Mg2SnGeN4 (Pmn2_1), Si_N center by ML-r2SCAN with HSE06 band edges (remark: further charges may be stable) -> (+1/0) thermodynamic transition level above the valence band edge 1.6 eV
InP (indium(III) phosphide) (P6_3mc), P_In center by ML-HSE06 (remark: further charges may be stable) -> (+1/0) thermodynamic transition level above the valence band edge 1.0 eV